Output of a DFT surrogate for known or invented materials:

| Compound | Symmetry | System | Theory | Remark | Result |
|---|---|---|---|---|---|
| V2ReZn | Fm-3m, No. 225 | - | ML-r2SCAN | - | formation energy -0.12 eV per atom |
| BaCaSi | Pnma, No. 62 | at 300 kelvin | ML-r2SCAN | - | isotopically pure lattice thermal conductivity 1.94 W/(m K) |
| TaNbAg6Te6Se2 | P-1, No. 2 | - | ML-r²SCAN+rVV10 | - | shear modulus 9.0 GPa |
| a-Se51Si45Sb4 | - | - | ML-r²SCAN+D3 | a learned potential made the glass | estimated gap without tail states 1.90 eV |
| a-Ag48Te32Ga20 | - | - | ML-r2SCAN | a learned potential made the glass | static dielectric constant 22.1 |
| Cu56Ta36Mg8 metallic glass | - | - | ML-r2SCAN | a learned potential made the glass | formation energy 0.15 eV/atom |
| NiGaS3 | P-1, No. 2 | at 300 kelvin | ML-r²SCAN+U | - | isotopically pure lattice thermal conductivity 7.7 W/(m K) |
| Cs3K3Ba4Ta2O12 | C2/m, No. 12 | - | ML-r²SCAN+rVV10 | - | shear modulus 25.9 GPa |